Machine-learning estimates for real and hypothetical materials (not calculations).

Mg3WO6 (space group R3), interstitial Si by an ML model of the study of a defect (r2SCAN, against HSE06's band edges) (remark: further charges may be stable) → ΔHf of the defect at EF = E_VBM + Eg/2 in its most favorable growth limit -0.39 eV
non-crystalline Te₆₆Si₁₃Ge₁₁Se₁₀ by ML-r2SCAN+rVV10 (remark: a learned potential made the glass) → energy of formation from the elements 0.00 eV/atom
Ca5Mg (space group C2/m), (010) surface by ML-r2SCAN meta-GGA → workfunction 2.94 eV
RhAs on diamond(110) by ML-r2SCAN with HSE06 band edges (remark: this method failed a lab check) → n-SBH 4.15 eV
copper gallium diselenide (110) (I4̄2d)/silica(100) (P4₁2₁2) heterointerface by ML-r2SCAN+rVV10 with HSE06 band edges → valence band offset (CuGaSe₂ relative to SiO₂) 3.29 eV
Sr₇Co₈Ni₇F₄₄ (space group P1) by ML-r2SCAN+U (remark: without LO-TO splitting) → highest-frequency Γ mode without LO–TO splitting 525 cm-1
RbErO₂(0001) (R3̄m)/silver indium sulfide (101) (I4̄2d) junction by ML-r2SCAN+rVV10 (remark: this method failed a lab check) → work of separation (WoS) 0.36 J/m^2
Mg₄BeSi₂WN₈ (space group C2) by ML-r2SCAN meta-GGA → ε∞ 4.85